Neural-network predictions for materials that may not exist.

Calculations on the neutral Te vacancy in CsAc₂CuTeSe₃ (space group Cmcm) (Te-rich regime) with ML-r²SCAN+rVV10 yield a ΔEf of 4.34 eV. With ML-r²SCAN, we obtain for the neutral Cu vacancy in SrCuF₄ (space group Cmc2₁) (Cu-rich regime) a ΔEf of 3.03 eV. Calculations on the neutral Al vacancy in Al₃Ni₃Cu₂ (space group Pmmm) (Al-rich regime) with ML-r²SCAN yield a ΔEf of 1.90 eV. Calculations on the neutral Ag vacancy in Ag₂ZnSnTe₃Se (space group Cm) (Ag-rich regime) with ML-r²SCAN+rVV10 yield a ΔEf of 0.20 eV. Calculations on the neutral Ge vacancy in Y₂Ge (space group R3̄m) (Ge-rich regime) with ML-r²SCAN+rVV10 yield a ΔEf of 3.45 eV. Calculations on the neutral Cu vacancy in Hf₅Pt₂Cu₃In₃Sn₂ (space group R3m) (Cu-rich regime) with ML-r²SCAN+rVV10 yield a ΔEf of 1.89 eV. Calculations on the neutral N vacancy in Sc₁₆Ti₁₄As₇N₂₁ (space group P6̄m2) (N-rich regime) with ML-r²SCAN yield a ΔEf of 3.49 eV. With ML-r²SCAN, we obtain for the neutral Cs vacancy in CsCu₃Se₃ (space group P6₃/mcm) (Cs-rich regime) a ΔEf of 3.24 eV.